Estimates for ideal, clean interfaces

With ML-estimated r2SCAN+rVV10, we obtain for L12 NbIr3 (100)/tetragonal Zr5Te4 (110) a work of separation (WoS) of 2.76 J/m2.
Calculations on P-31m BaSb2O6(11-20) on P63/mmc MoTe2(0001) with ML-estimated r2SCAN+rVV10 yield a work of separation (WoS) of 0.3 J/m2.
With ML-estimated r2SCAN+rVV10, we obtain for hexagonal Tm (0001)/cubic ScPt3 (111) a work of separation (WoS) of 4.11 J/m2.
Calculations on fcc Pt (111)/bcc Na (110) with ML-estimated r2SCAN+rVV10 yield a work of separation (WoS) of 2.13 J/m2.
Calculations on the YOF (0001)/K (110) interface with ML-estimated r2SCAN+rVV10 (remark: this method failed a lab check: a work of adhesion's change between two substrates) yield an interfacial cleavage energy of 0.42 J/m2.
With ML-estimated r2SCAN+rVV10, we obtain for Cmcm NbB(001) on Fm-3m Na2Te(110) (remark: this method failed a lab check: work of separation) a work of separation (WoS) of 0.99 J/m2.
With ML-estimated r2SCAN+rVV10, we obtain for R-3c ZnCO3(10-14) on Cmcm CaPtO3(010) a work of separation (WoS) of 1.24 J/m2.
Calculations on orthorhombic PdSi (011)/cubic AlP (100) with ML-estimated r2SCAN+rVV10 (remark: this method failed a lab check: work of separation) yield a work of separation (WoS) of 1.87 J/m2.
With ML-estimated r2SCAN+rVV10, we obtain for fcc Rh (111)/tetragonal BaWO4 (001) (remark: this method failed a lab check: work of separation) a work of separation (WoS) of 0.86 J/m2.
Calculations on P4/mbm Ta3B2(110) on Pnma Ca2Ge(100) with ML-estimated r2SCAN+rVV10 (remark: this method failed a lab check: work of separation) yield a work of separation (WoS) of 2.26 J/m2.
Calculations on marcasite-type NiSb2 (010)/hexagonal La (0001) with ML-estimated r2SCAN+rVV10 yield a work of separation (WoS) of 2.85 J/m2.
Calculations on cubic MgAg (100)/FeB-type ZrGe (010) with ML-estimated r2SCAN+rVV10 yield a work of separation (WoS) of 1.89 J/m2.
Calculations on orthorhombic TlF3 (010)/tetragonal PtS (110) with ML-estimated r2SCAN+rVV10 yield a work of separation (WoS) of 1.28 J/m2.
Calculations on cubic Co2MnSi (111)/hexagonal Ta2GaC (0001) with ML-estimated r2SCAN+rVV10 yield a work of separation (WoS) of 4.86 J/m2.
With ML-estimated r2SCAN+rVV10, we obtain for cubic Fe (110)/cubic YPt3 (111) a work of separation (WoS) of 3.74 J/m2.
Calculations on Fm-3m Cu(111) on P63/mcm Y5Si3(10-10) with ML-estimated r2SCAN+rVV10 yield a work of separation (WoS) of 2.91 J/m2.
With ML-estimated r2SCAN+rVV10, we obtain for trigonal Ti2O (10-10)/tetragonal RbAgO (101) (remark: this method failed a lab check: work of separation) a work of separation (WoS) of 2.65 J/m2.
With ML-estimated r2SCAN+rVV10, we obtain for AuCu3-type TmIn3 (100)/tetragonal Zr2Ni (110) a work of separation (WoS) of 3.02 J/m2.
Calculations on half-Heusler YNiSb (110)/tetragonal ZnGeAs2 (110) with ML-estimated r2SCAN+rVV10 yield a work of separation (WoS) of 1.57 J/m2.
Calculations on TaN (11-20) (P-62m)/tetragonal V8N (100) with ML-estimated r2SCAN+rVV10 yield a work of separation (WoS) of 5.43 J/m2.
With ML-estimated r2SCAN+rVV10, we obtain for P63/mmc ScTe(10-11) on Cmcm CaAg(001) a work of separation (WoS) of 1.19 J/m2.
Calculations on the HfSi (111)/Tl (0001) interface with ML-estimated r2SCAN+rVV10 (remark: this method has passed no lab check, and failed one on pairs that react) yield an interfacial cleavage energy of 1.36 J/m2.
Calculations on β′-TaRu (101)/orthorhombic GaO2H (100) with ML-estimated r2SCAN+rVV10 (remark: this method failed a lab check: work of separation) yield a work of separation (WoS) of 2.46 J/m2.
With ML-estimated r2SCAN+rVV10, we obtain for P42/mnm TaO2(110) on P63/mmc AuSn(10-11) a work of separation (WoS) of 1.21 J/m2.